Values estimated by a neural network for possibly hypothetical materials:

When Cs₃MgSiTe₂HO₁₁ [P1] is calculated with ML-r²SCAN, the E_f is -1.86 eV/atom.
When an isolated Nb impurity in Al [I4/mmm] is calculated with ML-r²SCAN, the enthalpy of dissolution of the solute from its elemental form is -1.05 eV.
When a (112̄0)-oriented Dy₄GeAu₃ surface [P6₃cm] is calculated with ML-r²SCAN, the specific surface energy is 1.12 J m-2.
We ran ML-r2SCAN+rVV10 on the In_S–S_In double antisite in Mg₂InCr₃S₈ [R3̄m] (charge: 0) and found that its formation energy of a close antisite pair is 5.96 eV.
When Al₂O₃(011̄2) [R3̄c]/Ba₂CaWO₆(110) [I4/m] is calculated with ML-r2SCAN+rVV10 (remark: this method failed a lab check), the work of separation (WoS) is 1.73 J m-2.
When ZrTaCr4 [F-43m] is calculated with ML-r²SCAN, the E_f is 0.13 eV/atom.
We ran ML-r²SCAN on a-HfO₂ covered by Pd₃W (remark: a learned potential made the glass; this method failed a lab check) and found that its WF_eff is 4.45 eV.
We ran ML-r2SCAN+rVV10 on TiAl(001) [P4/mmm]/Sr₂Ru₃O₁₀(100) [C2/m] (remark: this method failed a lab check) and found that its work of separation (WoS) is 5.88 J m-2.
When amorphous P28Co15H57 at 2.491 g/cm³ is calculated with ML-r²SCAN (remark: a learned potential made the glass), the static relative permittivity is 13.8.
When N on O's site in InAlO3 [P63/mmc] (in the growth that favours it most) is calculated with ML-r2SCAN with HSE06 band edges (remark: further charges may be stable), the formation energy (E_F = E_g/2) is 3.06 eV.
When the amorphous SiO₂/HfO₂ interface modified by an oxide layer of 75 at.% W and 25 at.% Tc on a cation basis is calculated with ML-r²SCAN (remark: a learned potential made the glass; this method failed a lab check; the HfO2 is largely crystalline), the gate threshold voltage shift is -0.220 V.
When Ca4Ga2CuAg3 [P-6m2] is calculated with ML-r²SCAN, the estimated band gap is 0.00 eV.